| crystal | space group | case | theory | remark | result |
|---|---|---|---|---|---|
| DyY4Tm3O12 | R-3 | O vacancy, in the growth that favours it most | ML-r2SCAN with HSE06 band edges | further charges may be stable | formation energy with Fermi level in mid gap -0.6 eV |
| ordered Mg$_{0.5}$Cd$_{0.5}$Te | P$\bar{4}$m2, no. 115 | $\mathrm{Li_{Mg}}$ center, under the most favorable growth conditions for the defect | ML-r2SCAN+rVV10 with HSE06 band edges | further charges may be stable | formation energy with Fermi level in mid gap 0.2 eV |
| Bi$_{12}$HfO$_{20}$ | I23, no. 197 | $\mathrm{La_{Bi}}$ center, under the most favorable growth conditions for the defect | ML-r2SCAN with HSE06 band edges | further charges may be stable | formation energy with Fermi level in mid gap 0.4 eV |
| InRe$_3$N$_6$ | P6$_3$22, no. 182 | $\mathrm{Re_{i}}$ center, under the most favorable growth conditions for the defect | ML-r2SCAN with HSE06 band edges | further charges may be stable | formation energy with Fermi level in mid gap 5.5 eV |
| Sc$_2$Mo$_4$O$_{15}$ | P2$_1$/c, no. 14 | $\mathrm{Mo_{i}}$ center, under the most favorable growth conditions for the defect | ML-r2SCAN with HSE06 band edges | further charges may be stable | formation energy with Fermi level in mid gap 2.4 eV |
| YNbO$_4$ | R3m, no. 160 | $\mathrm{O_{i}}$ center, under the most favorable growth conditions for the defect | ML-r2SCAN with HSE06 band edges | further charges may be stable | formation energy with Fermi level in mid gap 2.0 eV |
| ordered Mg$_{0.75}$Cd$_{0.25}$Se | P$\bar{4}$3m, no. 215 | $\mathrm{Nd_{Mg}}$ center | an ML model of the study of a defect (r2SCAN+rVV10, against HSE06's band edges) | further charges may be stable | defect's formation energy in mid-gap, under the growth that favours it 0.8 eV |
| MgGe$_2$O$_3$ | Pnma, no. 62 | $\mathrm{Ge_{i}}$ center, under the most favorable growth conditions for the defect | ML-r2SCAN with HSE06 band edges | further charges may be stable | formation energy with Fermi level in mid gap 4.3 eV |
| Fe$_2$SBr$_2$ | C2/m, no. 12 | $\mathrm{V_{Fe}}$ center, under the most favorable growth conditions for the defect | ML-r2SCAN with HSE06 band edges | further charges may be stable | formation energy with Fermi level in mid gap 0.3 eV |
| GeO$_2$ | C2/c, no. 15 | $\mathrm{Cu_{i}}$ center | an ML model of the study of a defect (r2SCAN, against HSE06's band edges) | further charges may be stable | defect's formation energy in mid-gap, under the growth that favours it 0.5 eV |
| LiAlSeS | Cc, no. 9 | $\mathrm{V_{Li}}$ center, under the most favorable growth conditions for the defect | ML-r2SCAN with HSE06 band edges | further charges may be stable | formation energy with Fermi level in mid gap 0.2 eV |
| La$_3$InO$_6$ | Cmc2$_1$, no. 36 | $\mathrm{Mg_{La}}$ center, under the most favorable growth conditions for the defect | ML-r2SCAN with HSE06 band edges | further charges may be stable | formation energy with Fermi level in mid gap 1.5 eV |
| ordered Ga$_{0.75}$Al$_{0.25}$N | Pm, no. 6 | $\mathrm{Si_{Ga}}$ center, under the most favorable growth conditions for the defect | ML-r2SCAN with HSE06 band edges | further charges may be stable | formation energy with Fermi level in mid gap -0.6 eV |
| Y$_2$CdS$_4$ | Fd$\bar{3}$m, no. 227 | $\mathrm{Au_{i}}$ center | an ML model of the study of a defect (r2SCAN, against HSE06's band edges, with one trapped carrier's self-interaction removed) | further charges may be stable | defect's formation energy in mid-gap, under the growth that favours it 0.7 eV |
| ordered Mg$_{0.5}$Zn$_{0.5}$SnAs$_2$ | I$\bar{4}$, no. 82 | $\mathrm{V_{As}}$ center, under the most favorable growth conditions for the defect | ML-r2SCAN+rVV10 with HSE06 band edges | further charges may be stable | formation energy with Fermi level in mid gap 1.7 eV |
| Sr2CuGaO3S | P4/nmm | Cu vacancy, in the growth that favours it most | ML-r2SCAN with HSE06 band edges | further charges may be stable | formation energy with Fermi level in mid gap -0.2 eV |